Pb2 Sb1 Sr1 (No. 123) by ML-r2SCAN+rVV10 -> width of the energy range where the principal components of Re ε differ in sign 0.000 eV
Cu4 Ir2 Zr3 (No. 12) by ML-DFT (r2SCAN) (remark: probably metallic, and in good metals electrons carry most of the heat) -> κph,min 0.775 W/m-K
AsSb3S6 (P21/m) by ML-DFT (r2SCAN) -> r²SCAN bandgap excluding SOC 0.63 eV
Zn2Mn3S8 (P63mc) by ML-r2SCAN+U and HSE06 -> R (below Eg) 0.285